Estimated by a model fitted to DFT

| Compound | Symmetry | Case | Theory | Complex binding energy for neutral pair from neutral constituents (energy released on pairing) [eV] |
|---|---|---|---|---|
| CuAu-I ordered InGaAs2 | P-4m2 | P on As's site next to interstitial Li, an ordered alloy | ML-estimated HSE06 | -0.05 |